# ML estimates (not first-principles results)

We ran ML-r²SCAN with HSE06 band edges on MoIr3 on GaAs(001) (remark: this method failed a lab check) and found that its hole barrier is 0.63 eV.
We ran ML-r²SCAN+rVV10 on Bi2Ge3Te6 (R-3m) and found that its electron mass (in the ab plane) is 0.168 m_e.
When RbDy2Cl7 (rubidium dysprosium chloride) (Pmm2) is calculated with ML-r²SCAN+rVV10 (remark: 4f levels left out), the predicted least direct gap slope with log volume is 1.35 eV.
We ran ML-DFT-r2SCAN on C8H4B2S6 (P21/c) and found that its electron density of states mass is 4.7 m_e.